In1 Mg1 Rh1 (P-62m) by ML-r2SCAN → plasmonic quality −ε1/ε2 at 633 nm 0.44